Learned estimates of DFT results for possibly hypothetical materials (not first-principles results)

ML-r²SCAN run on RbPdH₂ (Cmcm, #63) finished: luminous transmittance of a 10 nm thick film = 89 %
ML-r²SCAN run on Al₄Ga₃As₂Pd₂₄ (I-4m2, #119) finished: luminous transmittance of a 10 nm thick film = 19.3 %
ML-r²SCAN run on SrCu₆Al₆ (Pma2, #28) finished: luminous transmittance of a 10 nm thick film = 17.9 %
ML-r2SCAN+U run on Sr₃Ti₂TaO₉ (P-3m1, #164) finished: luminous transmittance of a 10 nm thick film = 97 %
ML-r²SCAN run on Sr₂Pt₂Sn (Immm, #71) finished: luminous transmittance of a 10 nm thick film = 37.3 %
ML-r2SCAN+rVV10 run on Cs3Na2PbI9 (P-3m1) finished: luminous transmittance of a 10 nm thick film = 93 %
ML-r2SCAN+rVV10 run on La₄ZrTe₂Se (P2/m, #10) finished: luminous transmittance of a 10 nm thick film = 49.7 %
ML-r²SCAN run on TiRuB (P-62m, #189) finished: luminous transmittance of a 10 nm thick film = 12.1 %
ML-r2SCAN+rVV10 run on NiPb2Sb6 (I4/mmm) finished: luminous transmittance of a 10 nm thick film = 16.6 %
ML-r2SCAN+rVV10 run on B₄SnTe₅ (I4/mmm, #139) finished: luminous transmittance of a 10 nm thick film = 31.3 %
ML-r²SCAN run on VCd₄CuSn₂ (P2₁/m, #11) finished: luminous transmittance of a 10 nm thick film = 14.1 %
ML-r2SCAN+U run on Sr₂TiNbO₆ (C2/m, #12) finished: luminous transmittance of a 10 nm thick film = 97 %